# Surrogate-model predictions for possibly hypothetical materials (not calculations)

[ML-r²SCAN+U+rVV10] K6Na2SW6O24·12H2O (R-3m): shear modulus = 13.5 GPa